Neural-network predictions for possibly hypothetical materials (not calculations)

Within ML-DFT (r2SCAN), Dy<sub>2</sub>NCl<sub>3</sub> (Pbcn) is found to have a r2SCAN high-frequency relative permittivity of 4.04.
Within ML-r²SCAN+U and HSE06, BaMn3(As2O7)2 (P21/c) is found to have an electronic dielectric constant of 3.11.